Compound  Space group  Case  Functional  Remark  Result
Mo$_{3}$O$_{12}$Sr$_{2}$Yb  No. 11  -  ML-r2SCAN+U  -  energy of formation -2.68 eV/atom
Fe2Co12Rh  I4/mmm  -  ML-DFT (r2SCAN)  -  plasma frequency 6.00 eV
MgNi3Ga2  P4/mmm  -  ML-DFT (r2SCAN)  -  plasma frequency 6.12 eV
La3Co2Sn7  Cmmm  -  ML-r2SCAN+rVV10  -  bulk modulus 76 GPa
FO$_{17}$Pr$_{5}$Se$_{3}$Si$_{2}$  No. 2  As$_{\mathrm{Si}}$, Δμ at the growth limit of lowest defect ΔH$_{f}$  ML-r2SCAN with HSE06 band edges  further charges may be stable  formation energy with Fermi level in mid gap 0.57 eV
HgMgSe$_{2}$  No. 33  Tm$_{\mathrm{Hg}}$, Δμ at the growth limit of lowest defect ΔH$_{f}$  ML-r2SCAN with HSE06 band edges  further charges may be stable  formation energy with Fermi level in mid gap 0.60 eV
Fe$_{7}$InN$_{2}$(110) slab  No. 225  -  ML-RPBE  -  adsorption energy of O by RPBE -0.53 eV
In$_{0.625}$Al$_{0.25}$Ga$_{0.125}$As/Cd$_{x}$Mg$_{1-x}$S (x = 0.25) heterostructure grown on ZnSe(001)  -  -  ML-HSE06 + spin-orbit coupling  this method failed a lab check  electron barrier from the first layer into the second 0.41 eV
amorphous Mo73Si27 oxide  -  -  ML-r2SCAN+rVV10  a learned potential made the glass  Young's modulus 42.6 GPa
CuAu(101) on BiOCl(001) (matlockite structure)  -  -  ML-r2SCAN+rVV10 with HSE06 band edges  -  electron barrier 0.08 eV
Bi$_{2}$CClN$_{3}$  No. 65  -  ML-DFT (r2SCAN)  -  hole mass 0.65 m_e
film of Ni$_{3}$Sn$_{4}$(20$\bar{1}$) on Bi$_{2}$Se$_{3}$(0001)  -  -  ML-r2SCAN+rVV10  this method failed a lab check  work of separation 0.71 J/m²
Rh63Ir  Fmm2  -  ML-DFT (r2SCAN)  -  bulk modulus 289 GPa
interface between AlZr and amorphous HfSiO$_{4}$  -  -  ML-DFT (r2SCAN)  a learned potential made the glass  unrelaxed work of separation 1.76 J/m²
Y2CoNiGa4  Amm2  -  ML-DFT (r2SCAN)  -  plasma frequency 3.34 eV
Mo$_{7}$Ti(321) slab  No. 229  -  ML-DFT (r2SCAN)  -  surface energy 3.25 J/m2